Machine-learning estimates, not calculations

crystal	system	theory	remark	(0/-1) level relative to the valence band maximum [eV]
h-BN	complex of Ag on the B site and a N-site vacancy	surrogate DFT-HSE06	shallow levels aren't counted	1.99